Estimates for ideal, clean interfaces

Within ML-r2SCAN+rVV10, a RuAl(100)/YF<sub>3</sub>(010) junction (remark: this method failed a lab check: work of separation) is found to have a work of interfacial separation of 0.66 J/m2.
a Mo(110)/NbSe<sub>2</sub>(0001) junction was studied in ML-r2SCAN+rVV10, where its work of interfacial separation equals 2.34 J/m2.
an Os(0001)/Al<sub>6</sub>Ge<sub>5</sub>(11-20) junction was studied in ML-r2SCAN+rVV10 (remark: this method failed a lab check: work of separation), where its work of interfacial separation equals 3.85 J/m2.
Within ML-r2SCAN+rVV10, a Fe<sub>3</sub>O<sub>4</sub>(110)/Co<sub>2</sub>FeAl(110) junction is found to have a work of interfacial separation of 2.62 J/m2.
an YB<sub>6</sub>(111)/Zr<sub>3</sub>Al<sub>3</sub>C<sub>5</sub>(0001) junction was studied in ML-r2SCAN+rVV10, where its work of interfacial separation equals 2.16 J/m2.
Within ML-r2SCAN+rVV10, a MgGeP<sub>2</sub>(100)/CaSnF<sub>6</sub>(01-12) junction is found to have a work of interfacial separation of 0.75 J/m2.
Within ML-r2SCAN+rVV10, a Pd<sub>2</sub>Si(10-10)/Y<sub>2</sub>GeO<sub>5</sub>(10-1) junction (remark: this method failed a lab check: work of separation) is found to have a work of interfacial separation of 1.08 J/m2.
Within ML-r2SCAN+rVV10, I4/mmm NbPd3(101) on F-43m CuI(110) (remark: this method failed a lab check: work of separation) is found to have a work of interfacial separation of 1.83 J/m2.
a TbZn(110)/TiN(100) junction was studied in ML-r2SCAN+rVV10, where its work of interfacial separation equals 2.02 J/m2.
a Pd<sub>3</sub>Sn(110)/Ba<sub>2</sub>CaWO<sub>6</sub>(110) junction was studied in ML-r2SCAN+rVV10 (remark: this method failed a lab check: work of separation), where its work of interfacial separation equals 1.28 J/m2.
Within ML-r2SCAN+rVV10, a ZrGeO<sub>4</sub>(001)/SiO<sub>2</sub>(001) [P4<sub>1</sub>2<sub>1</sub>2] junction is found to have a work of interfacial separation of 2.87 J/m2.
a TiRu(110)/hexagonal NbN(10-10) junction was studied in ML-r2SCAN+rVV10, where its work of interfacial separation equals 3.82 J/m2.
Within ML-r2SCAN+rVV10, a Ni<sub>3</sub>Si(110)/Ag(100) junction is found to have a work of interfacial separation of 2.79 J/m2.
I4/mcm Pt3Ge(101) on I4/mmm In(001) was studied in ML-r2SCAN+rVV10, where its work of interfacial separation equals 2.31 J/m2.
a Ru(10-11)/Pd<sub>7</sub>Se<sub>2</sub>(100) junction was studied in ML-r2SCAN+rVV10, where its work of interfacial separation equals 3.66 J/m2.
a LiZn(111)/Cr(111) junction was studied in ML-r2SCAN+rVV10, where its work of interfacial separation equals 2.96 J/m2.
Within ML-r2SCAN+rVV10, a Ti<sub>3</sub>Se<sub>4</sub>(10-10)/Au(111) junction is found to have a work of interfacial separation of 1.47 J/m2.
Within ML-r2SCAN+rVV10, a TaS<sub>2</sub>(0001)/KNdS<sub>2</sub>(10-14) junction (remark: this method failed a lab check: work of separation) is found to have a work of interfacial separation of 0.52 J/m2.
an IrSi(010)/Ta<sub>2</sub>C(01-11) junction was studied in ML-r2SCAN+rVV10, where its work of interfacial separation equals 3.81 J/m2.
Within ML-r2SCAN+rVV10, a CuTe(001)/Sn(101) junction is found to have a work of interfacial separation of 0.46 J/m2.
Im-3m Li(111) on P4/mbm Mo3B2(110) was studied in ML-r2SCAN+rVV10, where its work of interfacial separation equals 3.11 J/m2.
Within ML-r2SCAN+rVV10, a Fe(110)/Ti<sub>6</sub>Ge<sub>5</sub>(011) junction is found to have a work of interfacial separation of 3.98 J/m2.
P-6m2 NbN(10-12) on I-42d MgGeP2(101) was studied in ML-r2SCAN+rVV10 (remark: this method failed a lab check: work of separation), where its work of interfacial separation equals 2.82 J/m2.
Pnma PdGe(111) on Fm-3m ZrC(100) was studied in ML-r2SCAN+rVV10, where its work of interfacial separation equals 2.04 J/m2.